ML-r2SCAN gives Na<sub>2</sub>PdO<sub>3</sub> [R32] a vibrational contribution to the free energy at 100 K of 61.1 meV/atom.

ML-r2SCAN+rVV10 predicts that CdBr2 [C2/m] has a vibrational contribution to the free energy at 100 K of 9.3 meV/atom.